Estimates from a network trained on simulations for possibly hypothetical materials (not simulated directly).

Calculations on Fr3P4OBr2Cl4F7 in P1 with ML-DFT-HSE06 yield an estimated Eg of 5.00 eV. With ML-DFT-HSE06, we obtain for Ge4HfO10 in Pnnm, orthorhombic an estimated Eg of 4.31 eV. Calculations on Ag3Bi3TiSe8 in R-3m with ML-DFT-HSE06 yield an estimated Eg of 0.81 eV. Calculations on Ga2Li2Mg2N6Sr3 in Cm, monoclinic with ML-DFT-HSE06 yield an estimated Eg of 2.88 eV. With ML-DFT-HSE06, we obtain for Ra2PoWO6 in Fm-3m an estimated Eg of 1.06 eV. With ML-DFT-HSE06, we obtain for BeBAlTiO6 in Pca21 an estimated Eg of 4.59 eV. With ML-DFT-HSE06, we obtain for Cs2F6H3Tc in P3c1, trigonal an estimated Eg of 3.66 eV. Calculations on Cu5O50P10Se4Te6 in P2, monoclinic with ML-DFT-HSE06 yield an estimated Eg of 2.44 eV.